Estimated by a model fitted to DFT

{"formula": "Pm-3m LiTl(110) on P63/mmc Cr2AlC(0001)", "xc": "ML-estimated r2SCAN+rVV10", "work per unit area to separate the interface into two free surfaces [J m-2]": 2.59}